compound & symmetry & theory & result \\
\hline
Co2Ru5B4 & Pbam & ML-r²SCAN & E_form -0.2 eV/atom \\
Cr3Si on top of BP(110) & - & ML-r²SCAN & specific interface energy γ_i 2.5 J/m2 \\
Sr2GeO4 & P1 & ML-PBE0 & electronic dielectric constant 3.0 \\
Mn5Pd3 & Cmmm & ML-r²SCAN & ω_p 3.2 eV \\